Machine-learning estimates, not calculations

* cubic Laves phase NdPt2 (110) on bcc Mo (110): ML-r²SCAN+rVV10 work of separation 3.89 J/m²
* trigonal Co2AlSi2 (0001) on cubic YPt3 (111): ML-r²SCAN+rVV10 work of separation 3.22 J/m²
* orthorhombic CaAg (010) on orthorhombic TaNi3 (010): ML-r²SCAN+rVV10 work of separation 2.71 J/m²
* La (111) on top of Ti-terminated Ti3AlC2 (0001) (312 MAX type): ML-r²SCAN+rVV10 (remark: this method has passed no lab check, and failed one on pairs that react) work of separation 2.64 J/m²